Neither calculated nor measured, every value below is a machine-learned model's estimate of what the named method would find. Some random noise has been added.

Within the ML-estimated HSE06 approximation, the binding energy (energy released when two neutral defects form a neutral pair) for Si containing Ca on a host lattice site and one Nb atom in place of a host Si atom as nearest neighbours takes the value 3.5 eV.
Estimated interstitial trapping energy (energy before capture minus energy after, neutral charge states throughout) for the defect in germanium made by adding Mo at an interstitial site to the vacancy-centred N4V cluster (ML-estimated HSE06): about 1.7 eV.
Here the defect-pair binding energy for SiGe, ordered as zinc blende (the real alloy is random) with H at an interstitial site sitting right next to one Cu atom in place of a host Ge atom (remark: all defects neutral) is given by ML-estimated HSE06 as 1.47 eV.
Modelling the vacancy-dopant cluster As2Sb2V in Si with ML-estimated HSE06, one finds that the cluster binding energy (isolated neutral vacancy and dopants minus the neutral cluster) is 6.55 eV.
In this work, the neutral binding energy (referenced to the two isolated neutral defects, positive if pairing is favoured) for the first-neighbour pair formed by Cr at an interstitial site and an interstitial Ta atom in Si at the ML-estimated HSE06 level is 0.47 eV.
[ML-estimated HSE06] The binding energy (drop in energy from two distant neutral defects to one neutral pair) for the first-neighbour pair formed by one Sn atom in place of a host Ge atom and the B_Ge substitutional defect in SiGe is about 0.3 eV.
